# Surrogate-model predictions for materials that may not exist (not first-principles results)

When Ca2SrGe4 in Immm is calculated with ML-DFT (r2SCAN), the shear modulus G is 32.9 GPa.
We ran ML-DFT (r2SCAN) on ScNb3Ga4Mo12W12 in P4/mmm and found that its shear modulus G is 116 GPa.